Approximate values from a learned model for real and hypothetical materials.

With ML-r2SCAN+U, we obtain for the (10-10) surface of CdB2O4 [P63] an ionization potential of 6.76 eV. With ML-r2SCAN+rVV10 with HSE06 band edges, we obtain for hexagonal beryllium oxide (10-10) grown on half-Heusler ZrCoBi(110) a valence offset (film less substrate) of -4.35 eV. With ML-r2SCAN meta-GGA, we obtain for Ca2InTe3RuO12 [P21/c] a hole mass of 14.7 m_e. Calculations on the sodium gallium bromide NaGaBr3 [P21/m] with ML-r2SCAN+rVV10 yield a hole mass of 3.6 m_e. Calculations on CsBa5Li2Mg3BiP6 [Cmc21] with ML-r2SCAN meta-GGA yield a shear modulus of 22.2 GPa. Calculations on the cesium neodymium telluride CsNdTe2 [R-3m] with ML-r2SCAN+rVV10 (remark: without LO-TO splitting) yield a highest zone-center phonon frequency of 143 cm⁻¹. With ML-DFT (PBEsol), we obtain for the (001) surface plane of barium zirconium nitride BaZrN2 [P4/nmm] an ionization potential of 2.18 eV. With ML-r2SCAN meta-GGA, we obtain for a-Si0.86Ta0.14O1.284N0.524 (remark: a learned potential made the glass) an estimated gap with tail states of 2.47 eV. Calculations on cubic Laves phase YNi2(100) with a monoclinic bismuth vanadate (010) overlayer with ML-r2SCAN+rVV10 (remark: this method failed a lab check) yield a work of separation of 2.92 J/m². With an ML model of a dielectric-dependent hybrid + spin-orbit coupling, we obtain for the La0.5Bi0.5Sc0.5In0.5O3/BiYO3 interface, coherently strained to (001)-oriented PbTi0.5Ge0.5O3 (remark: this method failed a lab check) a hole barrier from the first layer into the second of -0.36 eV. With ML-r2SCAN+rVV10, we obtain for the (010) surface plane of AgAuSiSe3 [Cc] a surface energy of 0.42 J/m². With ML-r2SCAN+rVV10 with HSE06 band edges, we obtain for half-Heusler LiAlGe(110) grown on rhombohedral barium titanate (11-20) a valence offset (film less substrate) of 3.68 eV. Calculations on a Ge_Sc center in scandium sesquioxide [Ia-3] (defect formation energy minimized over growth conditions) with ML-r2SCAN with HSE06 band edges (remark: further charges may be stable) yield a formation energy with Fermi level in mid gap of 0.24 eV. With ML-r2SCAN with hybrid band edges, we obtain for an a-GeO2 gate dielectric on SiGe (remark: a learned potential made the glass; this method failed a lab check) an electron barrier of 0.92 eV. Calculations on the (100) surface plane of platinum tantalum telluride PtTa2Te3 [Cmmm] with ML-r2SCAN meta-GGA yield a surface energy of 0.06 J/m². Calculations on the (010) surface of Nb2RuSi2 [C2/m] with ML-r2SCAN meta-GGA yield a surface energy of 2.45 J/m². Calculations on LaOsAl2 intermetallic [Cmcm] with ML-r2SCAN meta-GGA yield a shear modulus of 38.6 GPa. Calculations on amorphous 48.4SiO2–41.8MgO–6La2O3–3.8Al2O3 (mol%) with an ML model of a learned potential yield a density of 3.16 g/cm³. Calculations on Cs3Mn5OF16 [Ima2] (300 K) with ML-r2SCAN+U yield an isotopically pure lattice thermal conductivity of 0.95 W/(m K). With ML-r2SCAN meta-GGA, we obtain for Y2TiZrAl4 [Amm2] a shear modulus of 58 GPa. With ML-r2SCAN meta-GGA, we obtain for BZBP [Pmn21] a hole mass of 14.2 m_e. Calculations on the (110) surface plane of calcium thallium germanide Ca2TlGe [Fm-3m] with ML-r2SCAN meta-GGA yield a surface energy of 0.62 J/m². Calculations on the cesium potassium chromium oxide CsK2CrO4 [I-42m] with ML-r2SCAN+U and HSE06 yield a static dielectric constant of 7.7. Calculations on Mn7Rh intermetallic [Im-3m] with ML-r2SCAN meta-GGA yield a mean linear thermal expansion at 300 K of 14.3 ppm/K. With ML-r2SCAN meta-GGA, we obtain for the (110) surface plane of La3AlAg4 intermetallic [P4/mmm] a work function of 3.02 eV. Calculations on the (100) surface of Sc2GaO4 [C2/m] with ML-r2SCAN meta-GGA yield an ionization potential of 6.16 eV. Calculations on RbLuGeWSe6 [P1] with ML-r2SCAN+rVV10 yield a mean electron effective mass of 1.38 electron masses. With ML-r2SCAN+U, we obtain for the lithium manganese titanium oxide Li2Mn3TiO8 [C2/m] a bulk modulus of 119 GPa. With ML-r2SCANh, we obtain for Cd3In2SnGe3O14 [P1] a static dielectric constant of 12.0. Calculations on Mg and Be on each other's sites in magnesium beryllium selenide MgBeSe2 [I-42d] (charge: 0) with ML-r2SCAN meta-GGA yield an energy to exchange two nearby atoms of 0.12 eV. With ML-r2SCAN+rVV10, we obtain for potassium(110) deposited on brookite-structured titanium dioxide (110) (remark: this method failed a lab check) a work of separation of 1.18 J/m². With ML-r2SCAN, from the Fermi surface, we obtain for CaSrZrNbO6 [P4mm] a mean plasma frequency of 2.85 eV.